Rough figures, taken from calculations and perturbed at random

At the approximate DFT-HSE06 level, a F–Ca defect pair (F_O–Ca_Al) in alpha-aluminum oxide (R-3c, #167) shows a binding energy Eb for (Ca_Al-F_O)^1+ from Ca_Al^0 + F_O^1+ (isolated defects minus complex) of 0.79 eV.
According to approximate DFT-HSE06, a Ti–N defect pair (Ti_Hf–N_O) in ferroelectric orthorhombic hafnia has a binding energy Eb for neutral defects (isolated defects minus complex) of 0.31 eV.
According to approximate DFT-HSE06, a Ge–Ga defect pair (Ge_Al–Ga_Al) in wurtzite aluminum nitride (P63mc, #186) has a binding energy Eb for (Ga_Al-Ge_Al)^1- from Ga_Al^0 + Ge_Al^1- (isolated defects minus complex) of -0.18 eV.
At the approximate DFT-HSE06 level, a Ti–Ca defect pair (Ti_Zr–Ca_Zr) in monoclinic zirconium dioxide shows a binding energy Eb for (Ca_Zr-Ti_Zr)^3- from Ca_Zr^2- + Ti_Zr^1- (isolated defects minus complex) of -0.32 eV.
At the approximate DFT-HSE06 level, a P–Al defect pair (P_N–Al_Ga) in wurtzite gallium(III) nitride (P63mc, #186) shows a binding energy Eb for (Al_Ga-P_N)^0 from Al_Ga^0 + P_N^0 (isolated defects minus complex) of -0.16 eV.
At the approximate DFT-HSE06 level, a vacancy–C defect pair (V_P–C_P) in zinc-blende indium(III) phosphide shows a binding energy Eb for (C_P-V_P)^0 from C_P^1- + V_P^1+ (isolated defects minus complex) of 0.4 eV.
At the approximate DFT-HSE06 level, a S–Pt defect pair (S_Si–Pt_Si) in c-silicon shows a binding energy Eb for neutral defects (isolated defects minus complex) of 2.3 eV.
According to approximate DFT-HSE06, Be on Si's site next to Ge on Si's site in 4H-SiC (P63mc) has a binding energy Eb for (Be_Si-Ge_Si)^1- from Be_Si^1- + Ge_Si^0 (isolated defects minus complex) of 0.03 eV.
According to approximate DFT-HSE06, a Ta–Ga defect pair (Ta_Sn–Ga_Sn) in cassiterite (stannic oxide) has a binding energy Eb for neutral defects (isolated defects minus complex) of 2.54 eV.
According to approximate DFT-HSE06, a vacancy–In defect pair (V_Se–In_Zn) in sphalerite zinc(II) selenide has a binding energy Eb for (In_Zn-V_Se)^1+ from In_Zn^1+ + V_Se^0 (isolated defects minus complex) of 1.26 eV.
According to approximate DFT-HSE06, a Bi–B defect pair (Bi_Ge–B_Ge) in diamond-cubic germanium (Fd-3m, #227) has a binding energy Eb for (B_Ge-Bi_Ge)^0 from B_Ge^1- + Bi_Ge^1+ (isolated defects minus complex) of 0.79 eV.
At the approximate DFT-HSE06 level, W on Hf's site next to a vacancy of Zr in HfZrO4 (Pc) (an ordered alloy) (remark: v_Zr can rearrange into a lower defect; a level of W_Hf–v_Zr may be missing) shows a binding energy Eb for (W_Hf-V_Zr)^2- from W_Hf^2+ + V_Zr^4- (isolated defects minus complex) of 1.96 eV.
At the approximate DFT-HSE06 level, a N–C defect pair (N_O–C_O) in low quartz (silicon dioxide) shows a binding energy Eb for (C_O-N_O)^0 from C_O^0 + N_O^0 (isolated defects minus complex) of 2.42 eV.
According to approximate DFT-HSE06, a Zn–Sn defect pair (Zn_Ga–Sn_Ga) in IGZO (P2/m, #10) (ordered arrangement of the alloy atoms) has a binding energy Eb for (Sn_Ga-Zn_Ga)^0 from Sn_Ga^1+ + Zn_Ga^1- (isolated defects minus complex) of 0.16 eV.
According to approximate DFT-HSE06, a Ga–In defect pair (Ga_i–In_Ga) in beta-gallium(III) oxide has a binding energy Eb for EF at the CBM (isolated defects minus complex) of 0.27 eV.
At the approximate DFT-HSE06 level, a H–F defect pair (H_i–F_O) in wurtzite beryllia (remark: some electrons of F_O–H_i(-4) may be the host's own; F_O–H_i(-4) may not be converged; some electrons of F_O(-3) may be the host's own) shows a binding energy Eb for (F_O-H_i)^4- from F_O^3- + H_i^1- (isolated defects minus complex) of 0.03 eV.
At the approximate DFT-HSE06 level, a N–Al defect pair (N_O–Al_Ge) in tetragonal germania (remark: Al_Ge–N_O(+3) has rearranged away from the named sites; the host may rearrange around N_O(+4)) shows a binding energy Eb for (Al_Ge-N_O)^3+ from Al_Ge^1- + N_O^4+ (isolated defects minus complex) of 3.12 eV.
At the approximate DFT-HSE06 level, a vacancy–N defect pair (V_B–N_B) in hexagonal boron nitride (remark: N_B–v_B(+3) can rearrange into a lower defect; a lower state of N_B–v_B(+3) may be missing; N_B–v_B(+3) may not be converged; N_B(+2) may not be converged; v_B can rearrange into a lower defect) shows a binding energy Eb for (N_B-V_B)^3+ from N_B^2+ + V_B^0 + h⁺ (isolated defects minus complex) of 4.01 eV.
At the approximate DFT-HSE06 level, a H–B defect pair (H_i–B_Si) in sinoite (disilicon dinitride oxide) (remark: B_Si–H_i(-2) is lower with its parts further apart) shows a binding energy Eb for (B_Si-H_i)^2- from B_Si^1- + H_i^1- (isolated defects minus complex) of -1.08 eV.
At the approximate DFT-HSE06 level, a H–Ge defect pair (H_i–Ge_Y) in cubic yttria (Ia-3, #206) (remark: some electrons of Ge_Y–H_i(-4) may be the host's own; some electrons of Ge_Y(-3) may be the host's own) shows a binding energy Eb for (Ge_Y-H_i)^4- from Ge_Y^3- + H_i^1- (isolated defects minus complex) of -0.56 eV.
At the approximate DFT-HSE06 level, a vacancy–Cu defect pair (V_O–Cu_Zn) in wurtzite zinc(II) oxide shows a binding energy Eb for neutral defects (isolated defects minus complex) of 0.28 eV.
At the approximate DFT-HSE06 level, a Zr–N defect pair (Zr_In–N_O) in cubic indium(III) oxide (remark: N_O–Zr_In(+3) has rearranged away from the named sites) shows a binding energy Eb for (N_O-Zr_In)^3+ from N_O^2+ + Zr_In^1+ (isolated defects minus complex) of -0.71 eV.
At the approximate DFT-HSE06 level, a vacancy of O next to interstitial H in alpha-SnO (P4/nmm) (remark: the atom fills the vacancy) shows a binding energy Eb for EF at midgap (isolated defects minus complex) of 1.44 eV.
At the approximate DFT-HSE06 level, an O–C defect pair (O_N–C_Si) in β-silicon nitride (remark: C_Si–O_N(-7) can rearrange into a lower defect; the host may rearrange around C_Si–O_N(-7); C_Si–O_N(-7) may not be converged; some electrons of C_Si–O_N(-7) may be the host's own; C_Si(-4) can rearrange into a lower defect; some electrons of C_Si(-4) may be the host's own; C_Si(-4) may not be converged; the host may rearrange around O_N(-3); some electrons of O_N(-3) may be the host's own) shows a binding energy Eb for EF at the CBM (isolated defects minus complex) of 0.26 eV.
At the approximate DFT-HSE06 level, a vacancy–P defect pair (V_Hf–P_Si) in hafnium orthosilicate (I41/amd, #141) (remark: P_Si–v_Hf(-5) may not be converged; P_Si–v_Hf can rearrange into a lower defect; some electrons of P_Si(-5) may be the host's own; P_Si(-5) may not be converged; v_Hf(-4) may not be converged) shows a binding energy Eb for EF at the CBM (isolated defects minus complex) of -2.45 eV.
According to approximate DFT-HSE06, a Li–Ga defect pair (Li_i–Ga_As) in zinc-blende gallium(III) arsenide has a binding energy Eb for EF at the CBM (isolated defects minus complex) of 0.66 eV.